compound	functional	interfacial energy [J m-2]
film of PdGa on AlN (000-1)	ML-DFT (r2SCAN)	2.03
film of YRh₂ on Ga₂AsSb (001)	ML-DFT (r2SCAN)	0.09
film of Y₂Au on 4H-SiC (0001)	ML-DFT (r2SCAN)	1.27
film of Rh₂P on Ge (110)	ML-DFT (r2SCAN)	0.69
film of Sc₅Pb₃ on InGaP₂ (001)	ML-DFT (r2SCAN)	-1.15
film of Ti₂AlC on CdZnTe₂ (001)	ML-DFT (r2SCAN)	-0.16
ScAs on Ge(110)	ML-DFT (r2SCAN)	0.82
film of Ir on AlN (0001)	ML-DFT (r2SCAN)	2.60